| Compound | Space group | Functional | Maximum thickness-mode electromechanical coupling coefficient k_t² [%] |
|---|---|---|---|
| monoclinic ordered Rb1.5K0.5AgP | Pm, no. 6 | ML-r²SCAN+rVV10 and r²SCAN | 0.27 |
| hexagonal CsLaMn2SiSnSe8 | P6_3mc, no. 186 | ML-DFT (r2SCAN) | 1.92 |
| hexagonal Y2LaBSeO9 | P6_3, no. 173 | ML-DFT (r2SCAN) | 0.70 |
| orthorhombic Dy4O4Se3 | Amm2, no. 38 | ML-DFT (r2SCAN) | 5.43 |
| hexagonal KZnBe3F9 (potassium zinc beryllium fluoride) | P-6c2, no. 188 | ML-DFT (r2SCAN) | 0.20 |
| Ca2MgHf2O7 | P-421m | ML-DFT (r2SCAN) | 0.43 |
| monoclinic La2In2Si2PdO11 | Cm, no. 8 | ML-DFT (r2SCAN) | 4.36 |
| tetragonal ordered Ca0.8Ba0.2Se | I4, no. 79 | ML-r²SCAN+rVV10 and r²SCAN | 0.14 |
| tetragonal NiCa2Si2O7 | P-42_1m, no. 113 | ML-r²SCAN+U and HSE06 | 0.17 |
| trigonal CoLaSO6 | P312, no. 149 | ML-r²SCAN+U | 0.37 |
| cubic ordered Mg0.25Zn0.75O | P-43m, no. 215 | ML-DFT (r2SCAN) | 5.06 |
| trigonal SrCaMgP2 (strontium calcium magnesium phosphide) | P3m1, no. 156 | ML-DFT (r2SCAN) | 2.63 |
| trigonal NiSrTeO6 | P312, no. 149 | ML-r²SCAN+U | 0.54 |
| MnBe3SnS4 | P1 | ML-DFT (r2SCAN) | 1.50 |
| hexagonal La3AuSnSe7 (lanthanum gold tin selenide) | P6_3, no. 173 | ML-DFT (r2SCAN) | 3.73 |
| BaGaO(BO3) | Ccc2 | ML-DFT (r2SCAN) | 0.79 |
| monoclinic Al4In3Fe2N9 (aluminum indium iron nitride) | P2_1, no. 4 | ML-DFT (r2SCAN) | 1.97 |
| monoclinic SnCoMgBiO6 | Pc, no. 7 | ML-r²SCAN+U and HSE06 | 5.64 |
| Ag2MgGeS4 | Pmn21 | ML-DFT (r2SCAN) | 2.07 |
| trigonal PdSeS | P3m1, no. 156 | ML-r²SCAN+rVV10 and r²SCAN | 8.71 |
| Ca2ZnSi2O7 | P-421m | ML-DFT (r2SCAN) | 0.05 |
| monoclinic Al2Cu2O3S | C2, no. 5 | ML-r²SCAN+rVV10 and r²SCAN | 2.93 |
| cubic Be2Mg3Hf6Ca4O21 | P-43n, no. 218 | ML-DFT (r2SCAN) | 0.56 |
| hexagonal Na6MnS4 (sodium manganese sulfide) | P6_3mc, no. 186 | ML-r²SCAN and HSE06 | 3.34 |
| rhombohedral CsSr2BO3F2 | R32, no. 155 | ML-DFT (r2SCAN) | 0.07 |
| cubic KLi2Fe3O7 (potassium lithium iron oxide) | P23, no. 195 | ML-DFT (r2SCAN) | 0.20 |
| Ce2HfWO6F2 | P-6m2 | ML-r²SCAN+U and HSE06 | 0.66 |
| tetragonal ZnAg2SiS4 | I-42m, no. 121 | ML-DFT (r2SCAN) | 0.82 |
| melilite CoSr2Si2O7 | - | ML-r²SCAN+U and HSE06 | 0.02 |
| CsCu3Ge4Si3S12 | P-43n | ML-r²SCAN+rVV10 and r²SCAN | 0.17 |
| Ga2Si2Bi2Te5Se5 | P3 | ML-r²SCAN+rVV10 and r²SCAN | 2.11 |
| tetragonal ordered BeTe0.5Se0.5 | I-42d, no. 122 | ML-DFT (r2SCAN) | 0.84 |